Estimates, from a fitted model

For each compound: ML-estimated hardness [GPa]; ML-estimated isotropic shear modulus [GPa]
Lu2Pd11: 2.8, 58
NaGdCuS3: 2.0, 24.2
CaCoCuSe2S [Cmcm, #63]: 2.6, 27.3
Ti0.38Sn1.62: 2.0, 38.6
In0.9Bi0.1: 0.51, 7.9
Ca6Tm2Pd4O17: 9, 70
Nb0.9Rh0.1 [Im-3m, #229]: 3.9, 51
HfC0.9024N0.0576: 28, 196
Pt2.78Rh3.22: 0.9, 114
Ti0.24V0.76C: 34, 205
Hf2ZrCoIr2Al3: 9, 67
Ti0.77V0.23C: 33, 198
Bi1.37In0.55V0.75Nb0.25: 1.9, 29.5
Sc12S: 1.5, 34.6
As0.2AgSb0.8S2: 0.9, 12.1
ordered HfSi0.5Sn0.5 [P63/mmc, #194]: 5.3, 65
SrYAgS3: 2.3, 31.2
Ti2MnNb6O8: 12, 105
Ho3Co1.58Al2.42: 5.2, 40.8
Co1.87Ni0.1Fe0.98Si1.05: 7.1, 87
Nb2Pd: 3.4, 60
LiY4Se2IO7: 5.0, 37.1
Al2Fe0.75Cd0.25S4: 3.5, 27.5